Surrogate-model predictions

| Crystal | Space group | Case | Method | Result |
|---|---|---|---|---|
| wurtzite BeO | P63mc | nearest-neighbor pair of La substituting for Be and As replacing a Be atom | surrogate HSE06 | charge-neutral pair binding energy 3.71 eV |
| zinc-blende AlAs | - | vanadium interstitial defect complexed with C on the As site | ML-HSE06 | E$_{bind}$ for C$_{\mathrm{As}}^{-}$ + vanadium$_{\mathrm{i}}^{2+}$ -> (C$_{\mathrm{As}}$–vanadium$_{\mathrm{i}}$)$^{+}$ (> 0 is attractive) 1.09 eV |
| wurtzite AlN | - | vacancy of N next to interstitial Cr | ML-predicted HSE06 | pair binding energy at total charge +1 2.14 eV |
| α-Al2O3 | R-3c | nearest-neighbor pair of a H atom at an interstitial site and a Li atom occupying an Al site | ML-HSE06 | association energy for Li_Al(+1) + H_i(+1) → Li_Al–H_i(+2) 0.62 eV |
| monoclinic ZrO2 | - | vacancy on the Zr site next to an extra, interstitial Co atom | surrogate HSE06 | binding energy of the pair in charge state -1 4.26 eV |
| alpha-GaN | - | O_N-Ga_i complex | ML-estimated HSE06 | complex binding energy for total charge +1 0.4 eV |
| alpha-Ge | - | nearest-neighbor pair of a Cd_Ge substitution and an Al_Ge substitution | estimated HSE06 | complex binding energy for total charge -2 -0.35 eV |
| ferroelectric orthorhombic HfO2 | - | W on Hf's site next to interstitial O | ML-predicted HSE06 | binding energy for W_Hf(+2) + O_i(-2) → W_Hf–O_i(0) 1.16 eV |
| cubic diamond (C) | - | S substituting for C paired with interstitial Be at nearest-neighbour distance | ML-predicted HSE06 | stabilization energy of the pair in S_C(+1) + Be_i(0) → S_C–Be_i(+1) 1.24 eV |
| bulk 2H-MoS2 | - | Si occupying one Mo site paired with a single F atom replacing S at nearest-neighbour distance | ML-predicted HSE06 | binding energy of the complex formed via F_S(0) + Si_Mo(-2) → F_S–Si_Mo(-2) 0.79 eV |
| zinc-blende CdTe | - | single Y atom replacing Cd and the Te vacancy on neighbouring sites | ML-estimated HSE06 | binding energy with pair and constituents neutral 0.38 eV |
| zinc-blende SiGe | - | O interstitial directly beside As substituting for Ge, an ordered alloy | estimated HSE06 | binding energy (positive if they attract) (Fermi level at the conduction band's bottom) 0.16 eV |
| hafnon (HfSiO4) | - | V_Si-K_i pair | ML-predicted HSE06 | pair binding energy (v_Si(0) + K_i(+1) → v_Si–K_i(+1)) 2.34 eV |
| α-quartz SiO2 | - | single Cu interstitial next to the Be_Si substitutional defect | estimated HSE06 | pair binding energy (Be_Si(0) + Cu_i(+1) → Be_Si–Cu_i(+1)) 3.18 eV |
| InGaZnO4 | P2/m | Be replacing a Ga atom paired with Li in place of one Ga atom, an ordered alloy | ML-predicted HSE06 | binding energy (positive if they attract) (Be_Ga(0) + Li_Ga(-1) → Be_Ga–Li_Ga(-1)) 0.71 eV |
| diamond cubic Si | Fd-3m | Be on Si's site next to interstitial vanadium (V, which isn't a vacancy) | ML-HSE06 hybrid DFT | E_b for Be_Si[2-] + vanadium_i[2+] + h⁺ -> (Be_Si-vanadium_i)[+] (> 0 is attractive) 2.18 eV |
| 2H-WS2 | P63/mmc | Mo substituting for W paired with Re replacing a W atom | estimated HSE06 | E_B (neutral) -0.12 eV |
| bulk 2H-WSe2 | - | single Nb atom replacing W paired with the Cu_i defect at nearest-neighbour distance | ML-estimated HSE06 | energy gain upon Nb_W(-1) + Cu_i(+1) → Nb_W–Cu_i(0) 0.49 eV |
| bixbyite In2O3 | - | Mo on In's site next to P on O's site | estimated HSE06 | binding energy (positive if they attract) (Fermi level at the conduction band's bottom) 1.3 eV |
| rutile (TiO2) | - | interstitial Mn atom with La substituting for Ti as its nearest neighbour | ML-HSE06 | charge-conserving binding energy for La_Ti(-1) + Mn_i(+3) → La_Ti–Mn_i(+2) 0.32 eV |
| Hf0.5Zr0.5O2 in hafnia's polar orthorhombic form, with Hf and Zr in alternate (001) planes | - | B-on-Hf substitution and the Y_Hf substitutional defect side by side | ML-HSE06 | binding energy (positive if they attract) (between neutral defects) 1.3 eV |
| β-Si3N4 | - | Br on N's site next to a vacancy of Si | ML-HSE06 | binding energy (positive if they attract) (Br_N(+2) + v_Si(-1) → Br_N–v_Si(+1)) 4.99 eV |
| rutile SnO2 | - | In on Sn's site next to Mn on Sn's site | ML-estimated HSE06 | energy gain upon In_Sn(0) + Mn_Sn(+1) → In_Sn–Mn_Sn(+1) 0.91 eV |
| CaF2 | Fm-3m | substitutional lutetium on the calcium sublattice paired with yttrium replacing a calcium atom | estimated HSE06 | binding energy associated with Lu_Ca(-1) + Y_Ca(-1) → Lu_Ca–Y_Ca(-2) -0.02 eV |
| ZnTe | F-43m | V_Zn-O_i pair | surrogate HSE06 | binding energy of the complex formed via v_Zn(-1) + O_i(0) → v_Zn–O_i(-1) 0.59 eV |
| wurtzite ZnO | - | N_O-Zr_Zn complex | ML-HSE06 | binding energy with the Fermi level at mid-gap 1.34 eV |
| 3C-SiC | F-43m | O replacing a C atom beside Be in place of one Si atom | estimated HSE06 | complex binding energy with E_F at the valence band's top 1.84 eV |
| zinc-blende GaP | F-43m | nearest-neighbour pair of one Nb atom in place of a host Ga atom and N at an interstitial site | ML-predicted HSE06 | complex binding energy for total charge 0 1.16 eV |
| zinc-blende InP | - | 1NN complex of Te on the P sublattice with H at an interstitial site | surrogate HSE06 | complex binding energy with E_F at mid-gap -0.37 eV |
| quartz-type GeO2 | - | B atom occupying a Ge site paired with Ta in place of one Ge atom | surrogate HSE06 | binding energy (attraction positive) for B_Ge(0) + Ta_Ge(+1) → B_Ge–Ta_Ge(+1) 0.36 eV |
| rock-salt MgO | - | As_O-V_O complex | ML-HSE06 | association energy for As_O(-1) + v_O(+1) → As_O–v_O(0) 1.24 eV |
| hexagonal La2O3 | - | complex of C substituting for O and a K atom at an interstitial site | ML-estimated HSE06 | binding energy with pair and constituents neutral 2.52 eV |